About these data: all values are estimated by a machine-learned model of the named method and are neither calculated nor measured. Some random noise has been added.

Entry for the nearest-neighbour configuration of a substitutional Re atom and interstitial Na in Ge (Fd-3m): ML-predicted HSE06 binding energy (separated minus paired, all defects neutral) = 1.2 eV.
Method: ML-predicted HSE06; property: neutral-interstitial binding energy; structure: an interstitial W atom trapped by a monovacancy with three In substituted in its first shell in Si (Fd-3m); value: 1.7 eV.
The ML-predicted HSE06 value of the pair binding energy (energy of the isolated neutral defects minus that of the neutral pair) for the Ge_Si substitutional defect and an extra vanadium atom between lattice sites on neighbouring sites in silicon is 0.6 eV.
Using ML-predicted HSE06, we find that the binding energy for a pair of adjacent defects in SiGe, ordered as zinc blende (the real alloy is random) comprising an extra Cr atom between lattice sites and the Cr-on-Ge substitution (remark: all defects neutral) is about 2.0 eV.
The ML-predicted HSE06 value of the attachment energy (one extra neutral interstitial joining a neutral cluster, positive if bound) for the Cu_i defect bound to a complex of one vacancy and four As on adjoining lattice sites in Ge (Fd-3m) is about 2.70 eV.
The pair stabilization energy (energy saved by combining two neutral defects into a neutral complex) for the 1NN complex of B substituting for Ge with substitutional Se on the Ge site in germanium, according to ML-predicted HSE06, is 1.3 eV.
